Surrogate-model predictions

We ran ML-HSE on diffusion of interstitial oxygen in carborundum (SiC) (space group P6₃mc, hexagonal) (4H, doubly positive) and found that its migration barrier is 3.25 eV.

We ran surrogate HSE on Ag migration by the interstitial mechanism in SiO2 (space group P3221) (α-quartz, charge +2) and found that its migration barrier is 0.17 eV.

We ran ML-predicted r²SCAN on diffusion of interstitial vanadium in zirconium(IV) oxide (ZrO₂) (space group P4₂/nmc, tetragonal) (tetragonal, net charge +5) and found that its migration barrier is 2.57 eV.

We ran ML-HSE on Sr migration by the interstitial mechanism in CaF2 (space group Fm-3m) (fluorite-type, charge +2) and found that its migration barrier is 2.33 eV.

When P migration by the vacancy mechanism in Al2O3 (space group R-3c) (corundum, on O's site, paired with a vacancy of O, charge +3) is calculated with surrogate r²SCAN, the migration barrier is 2.31 eV.

When the manganese–vacancy pair moving on the germanium sublattice in germanium (Ge) (space group Fd3̄m, cubic) (diamond-cubic, doubly negative) is calculated with estimated HSE, the migration barrier is 1.02 eV.

When diffusion of interstitial zirconium in tungsten(IV) sulfide (WS₂) (space group P6₃/mmc, hexagonal) (bulk 2H, doubly positive) is calculated with estimated HSE, the migration barrier is 1.55 eV.

When Ti migration by the interstitial mechanism in CdTe (space group F-43m) (zinc-blende, charge +4) is calculated with ML-estimated HSE, the migration barrier is 1.39 eV.